Crystal; Functional; Remark; Unrelaxed work of separation [J/m²]
MgNb on amorphous ZrO2; ML-r²SCAN; a learned potential made the glass; 2.05
BaPt electrode on HfO2, with 4.5 interfacial O atoms per nm²; ML-r²SCAN; a learned potential made the glass; 2.64